Machine-learning estimates for possibly hypothetical materials (not calculations)

We ran ML-r2SCAN on Y6Ag2ON (space group Fm-3m) and found that its lowest volume plasmon energy Ep is 11.0 eV.